Every entry in this file is a machine-learned estimate of what the listed functional would return, not a calculated or measured result. Some random noise has been added.

ML-estimated r2SCAN+rVV10 puts the relaxed separation work for a film of CuPd(110) on tugarinovite-structured WO₂(100) with F at a coverage of 0.39 ML at the interface (remark: this method has passed no lab check, and failed one on pairs that react) at 0.7 J/m^2.
The short answer is that the ML-estimated r2SCAN meta-GGA relaxed work of separation (cost per unit area of detaching the film, with the impurity on the more favourable face) for Ag(111)/ζ-Fe2N-structured W₂C(101) with Ti at 3.5 atoms per nm² between film and substrate (remark: not checked against measurements) is 2.4 J/m^2.
If you need the relaxed separation work (lower of the values for leaving the impurity on the film or on the substrate) for Cu(111) in contact with TiSi-terminated Mn5Si3-structured Ti₅Si₃(10-11) across an interface containing a sheet density of 9.8e14 Si atoms per cm² (remark: not checked against measurements), ML-estimated r2SCAN meta-GGA gives 2.8 J/m^2.
We report the ML-estimated r2SCAN meta-GGA work of separation (relaxed separated slabs minus the joined interface, per unit area, with the impurity on its preferred side) for W(110) deposited over 11.8 atoms of B per square nanometre on B-terminated aluminium diboride-structured HfB₂(0001) (remark: not checked against measurements) as about 3.2 J/m^2.
Applied to Ni(111) on spinel-structured MgGa₂O₄(001) with B impurities at 1.0e15 cm⁻² between them (remark: this method failed a lab check: a work of adhesion's change between two substrates), ML-estimated r2SCAN+rVV10 gives the interfacial work of separation as 1.9 J/m^2.
The film-substrate work of separation (including relaxation, with the impurity remaining on the surface where it is more stable) that ML-estimated r2SCAN meta-GGA assigns to an overlayer of W(110) on niobium monoxide-structured NbO(110) with Cl at a dose of 1.2e15 cm^-2 at the buried interface (remark: not checked against measurements) is about 1.6 J/m^2.
The ML-estimated r2SCAN meta-GGA prediction for the work of separation (relaxed, with the impurity staying on whichever surface gives the lower energy) of the Ag(001)/wurtzite-structured ZnO(10-10) interface with an amount of Cl equivalent to 1/4 ML (remark: not checked against measurements) is 0.35 J/m^2.
ML-estimated r2SCAN+rVV10 puts the relaxed separation work (lower of the values for leaving the impurity on the film or on the substrate) for an overlayer of K(110) on B-terminated CuAl2-structured Ta₂B(001) with N impurities at 1.3e15 cm⁻² at the buried interface (remark: this method has passed no lab check, and failed one on pairs that react) at about 1.6 J/m^2.
Q: What is the ML-estimated r2SCAN+rVV10 relaxed work of separation for the Au(001)/rutile-structured IrO₂(100) boundary decorated with an amount of F equivalent to 0.50 ML (remark: this method has passed no lab check, and failed one on pairs that react)? A: 1.9 J/m^2.
Method: ML-estimated r2SCAN meta-GGA; property: relaxed work of separation (impurity left on the energetically preferred surface); structure: Ta(110) on rock salt-structured MgO(110) with B at a dose of 5.7e14 cm^-2 between them (remark: not checked against measurements); value: 2.5 J/m^2.
What does ML-estimated r2SCAN+rVV10 give for the interfacial work of separation of RuAl(110) on Al₂O₃(100) (β-gallia type) with H at a coverage of 0.38 ML between them (remark: this method failed a lab check: a work of adhesion's change between two substrates)? 0.5 J/m^2.
